Surrogate-model predictions for possibly hypothetical materials (not first-principles results)

## PtSnSi (space group P6/mmm)
ML-DFT (r2SCAN) results
density of states at the Fermi level: 0.34 per eV per atom

## Sc3Nb4FeC8 (space group R-3m)
ML-DFT (PBEsol) results
density of states at the Fermi level: 0.25 per eV per atom